Estimates, from a fitted model

Columns: ML-estimated band gap energy [electron volts]; ML-estimated mean atomic volume [Å³ per atom]; ML-estimated total thermal conductivity [W/m·K]; ML-estimated bulk modulus K [GPa]; ML-estimated enthalpy of formation [eV per atom]
Rb3P: 0.87 40.6 0.76 14.4 -0.34
K1.9Tl0.1Si2Hg3S8: 2.80 25.2 0.56 26.1 -0.78
K3Ta2Ag1.23Li1.77S8: 2.73 25.6 0.86 19.6 -1.23
Sr2GdGa2ClO6: 4.41 16.29 2.00 88 -2.91
CeIn0.92Nd0.08O2S (R3m, #160): 2.17 17.47 2.76 106 -2.64
Cd0.2In2.4Ag0.4Te2Se2: 0.94 31.1 0.91 30.3 -0.48
Tb1.92Nd0.08O3: 4.61 15.37 4.59 146 -3.84
SrNa2Ta2O7: 3.85 13.15 2.01 114 -2.97